Output of a DFT surrogate for real and hypothetical materials:

ML-r2SCAN+rVV10 predicts that neutral V_{Te} in GaSiTe3 [C2/m, #12] (tellurium-rich environment) has a defect formation energy of 1.47 eV.

ML-r²SCAN gives a neutral Ni vacancy in Sr8NiPd2 [C2/m] (Ni-rich) a defect formation energy of 0.13 eV.

ML-r2SCAN+rVV10 predicts that neutral V_{S} in yttrium disulfide [C2/m, #12] (sulfur-rich environment) has a defect formation energy of 0.86 eV.

ML-r²SCAN predicts that neutral V_{O} in Bi2WO7 [Cmc21, #36] (oxygen-rich environment) has a defect formation energy of 0.52 eV.

ML-r2SCAN+rVV10 predicts that neutral V_{Se} in CaGaAlSe4 [Ama2, #40] (selenium-rich environment) has a defect formation energy of 2.84 eV.

ML-r²SCAN predicts that neutral V_{O} in gadolinium tungstate [Ia-3d, #230] (oxygen-rich environment) has a defect formation energy of 5.39 eV.

ML-r²SCAN predicts that neutral V_{O} in Ca5Nb4O15 [P-3m1, #164] (oxygen-rich environment) has a defect formation energy of 5.58 eV.

ML-r2SCAN+rVV10 predicts that neutral V_{Te} in ScCr2Te4 [Fd-3m, #227] (tellurium-rich environment) has a defect formation energy of 2.57 eV.

ML-r²SCAN gives neutral V_{Bi} in Sr5Ag2Bi [I4/mcm, #140] (bismuth-rich environment) a defect formation energy of 3.27 eV.

ML-r²SCAN gives neutral V_{Si} in Au3Si [Pm-3n, #223] (silicon-rich environment) a defect formation energy of -0.07 eV.

ML-r²SCAN predicts that neutral V_{Zn} in ordered BiCd0.5Zn0.5O2Br0.5Cl0.5 [Pm, #6] (zinc-rich environment) has a defect formation energy of 5.32 eV.

ML-r²SCAN predicts that neutral V_{O} in Sr4CuAl3O12 [P21/c, #14] (oxygen-rich environment) has a defect formation energy of 0.10 eV.

ML-r²SCAN gives neutral V_{O} in Rb2UOS3 [Immm, #71] (oxygen-rich environment) a defect formation energy of 4.53 eV.

ML-r2SCAN+rVV10 predicts that neutral V_{Si} in RbGaSiS4 [Pnma, #62] (silicon-rich environment) has a defect formation energy of 4.25 eV.

ML-r²SCAN predicts that a neutral Pd vacancy in Nb3Rh2Pd [P4/mmm] (Pd-rich) has a defect formation energy of 2.66 eV.

ML-r²SCAN predicts that neutral V_{As} in MgFe2As2 [I4/mmm, #139] (arsenic-rich environment) has a defect formation energy of 2.31 eV.

ML-r²SCAN gives neutral V_{O} in TKPP [P63/mmc, #194] (oxygen-rich environment) a defect formation energy of 4.91 eV.

ML-GGA-PBEsol predicts that a neutral Fe vacancy in Hf5Mn4Fe [P-42m] (Fe-rich) has a defect formation energy of 1.57 eV.

ML-r²SCAN predicts that neutral V_{Ti} in Ti4FeCo5Si8 [P3m1, #156] (titanium-rich environment) has a defect formation energy of 2.59 eV.

ML-r²SCAN predicts that a neutral Pb vacancy in LiCaPb [P-6m2] (Pb-rich) has a defect formation energy of 1.96 eV.

ML-r2SCAN+U predicts that a neutral Fe vacancy in Ca2FeTeO6 [R-3m] (Fe-rich) has a defect formation energy of 1.30 eV.

ML-r²SCAN gives a neutral Ce vacancy in Li2CaCeS4 [P2/m] (Ce-rich) a defect formation energy of 9.56 eV.

ML-r²SCAN gives neutral V_{Ni} in YbNiIn2 [Cmcm, #63] (nickel-rich environment) a defect formation energy of 0.77 eV.

ML-r²SCAN gives neutral V_{O} in Ba2MgO3 [P-3m1, #164] (oxygen-rich environment) a defect formation energy of 5.63 eV.

ML-r²SCAN predicts that neutral V_{Pt} in Hf3Zr2Pt2 [C2/m, #12] (platinum-rich environment) has a defect formation energy of 3.95 eV.

ML-r²SCAN gives a neutral Al vacancy in FeAlGe2 [P-3m1] (Al-rich) a defect formation energy of 1.00 eV.

ML-r2SCAN+rVV10 predicts that neutral V_{Zn} in zinc gallium telluride [I-4, #82] (zinc-rich environment) has a defect formation energy of 2.21 eV.

ML-r²SCAN predicts that neutral V_{C} in MgC4O4·2H2O [C2/c, #15] (carbon-rich environment) has a defect formation energy of 1.30 eV.

ML-r²SCAN predicts that a neutral H vacancy in C10H12N6O2 [P21/c] (H-rich) has a defect formation energy of 2.06 eV.

ML-r²SCAN predicts that a neutral Ti vacancy in TiSn9O20 [C2/m] (Ti-rich) has a defect formation energy of 16.31 eV.

ML-r²SCAN predicts that a neutral Pb vacancy in Na2UB2PbS6 [P1] (Pb-rich) has a defect formation energy of 1.78 eV.

ML-GGA-PBEsol gives neutral V_{N} in dihafnium nitride [I41/amd, #141] (nitrogen-rich environment) a defect formation energy of 4.07 eV.